amorphous HfO<sub>2</sub>-SnO<sub>2</sub> (molar ratio 58:42) by ML-r²SCAN with HSE06's shift (remark: a learned potential made the glass; this method failed a lab check) → estimated Tauc gap 3.87 eV
amorphous Zr66Ga34 oxynitride with 9% N by ML-r²SCAN with HSE06's shift (remark: a learned potential made the glass; this method failed a lab check) → estimated Tauc gap 4.20 eV